However they are worded, all statements below give machine-learned estimates of the named method's results, not calculations or measurements. Some random noise has been added.

The value we adopt for the ML-estimated DFT-r2SCAN dopant segregation energy (positive if the dopant prefers the semiconductor interior to every interface site) of an interface between VGe₂ (CrSi2 type) and Si (001) containing the Fe_i defect (remark: an idealized interface) is -2.7 eV.
Note that the ML-estimated DFT-r2SCAN segregation energy (dopant energy at the best interface site minus that inside the semiconductor) for interstitial Nb at the buried interface of Ni₃Ge (Cu3Au type)-covered Si (001) (remark: an idealized interface) is -2.1 eV.
System: a single S interstitial at the interface between Ti₂Ga₃ and Si (001) (remark: an idealized interface); functional: ML-estimated DFT-r2SCAN; segregation energy (minimum dopant energy over interface sites minus its energy within the semiconductor): about -4.4 eV.
For the Hf_i defect at the Nb (bcc)/Si (110) interface (remark: an idealized interface), the ML-estimated DFT-r2SCAN interfacial dopant segregation energy is -3.06 eV.
We consider Re (hcp) on SiGe (001) with N on the Si sublattice at the interface (remark: an idealized interface), for which the ML-estimated DFT-r2SCAN segregation energy (best interface site versus semiconductor bulk, negative values favour pile-up) is -2.30 eV.
The short answer is that the ML-estimated DFT-r2SCAN dopant segregation energy (best interface site relative to the semiconductor interior, negative if the interface is preferred) for S on the Si sublattice at the interface of Si (110) with an overlayer of ZrSi₂ (remark: an idealized interface) is -2.1 eV.
